Values estimated by a neural network for materials that may not exist (not calculations).

Formula & Space group & Functional & DOS at E$_F$ [per eV per atom] \\
\hline
CaEu$_3$Ga$_6$SiAg$_3$ & I4mm, #107 & ML-DFT-r2SCAN & 0.60 \\